Q: What does ML-HSE06 give for Sr3CrSnGeO9 in I4/m?
A: The refractive index is 2.13.

Q: What does ML-r2SCAN+U+rVV10 give for MgCo2Mn4O12 in C2, #5?
A: The distance to the next valence band of its spin is 0.080 eV.